Predictions of a model fitted to DFT for possibly hypothetical materials:

When a (111) slab of ScTaH in C222 is calculated with ML-r2SCAN+rVV10, the surface energy is 1.7 J/m².

When CsLiIn2Te4 in P-3m1 is calculated with ML-r2SCAN+rVV10, the bulk modulus is 29 GPa.

When SrNb8In2Sn7Te14 in Pmm2 is calculated with ML-r2SCAN+rVV10, the plasma frequency is 1.4 eV.

We ran ML-r2SCAN+rVV10 on amorphous Ge28Sb14Te58 (remark: a learned potential made the glass) and found that its formation energy is 0.0 eV/atom.

When I in the Ta matrix (T = 550 K) is calculated with ML-r2SCAN, the free energy of segregation to grain boundaries is -1.3 eV.

We ran ML-HSE06 on Sc2MoO6 in P321 and found that its electronic permittivity is 4.9.

We ran an ML model of a learned potential on amorphous Si0.51Al0.43Ti0.06O1.604N0.121 and found that its density is 2.5 g/cm³.

When Al2Ge in Pmma is calculated with ML-r2SCAN, the predicted band gap is 0.0 eV.

When La4Eu4Ta3Te3Se in C2 is calculated with ML-r2SCAN, the phonon-limited resistivity at 300 K is 125 μΩ cm.

When Ag3VSe4 in P-43m is calculated with ML-r2SCAN+rVV10, the hole mass is 0.7 m_e.

We ran ML-r2SCAN+rVV10 on the rhombohedral Sr2NBr(10-14)/cubic BeTe(110) interface (remark: this method failed a lab check) and found that its work of separation is 0.5 J/m².

We ran ML-r2SCAN+rVV10 with HSE06 band edges on P63mc GaN(11-20) on F-43m CdSe(111)A and found that its valence offset (film less substrate) is -0.6 eV.

When SrVCu2Ag2F11 in P21/c is calculated with ML-r2SCAN+U (remark: without LO-TO splitting), the highest zone-center phonon is 555 cm⁻¹.

We ran ML-r2SCAN+rVV10 with HSE06 band edges on orthorhombic BaSiN2(010) with a cubic Na2O(110) overlayer and found that its valence offset (film less substrate) is -1.8 eV.

We ran ML-r2SCAN+rVV10 with HSE06 band edges on a hexagonal WC(10-10) contact on orthorhombic BaSiN2(010) (remark: this method failed a lab check) and found that its electron barrier is 3.6 eV.

We ran ML-r2SCAN with HSE06's shift on amorphous 77.3HfO2-22.7Ga2O3 (mol%) (remark: a learned potential made the glass; this method failed a lab check) and found that its predicted Tauc gap is 5.1 eV.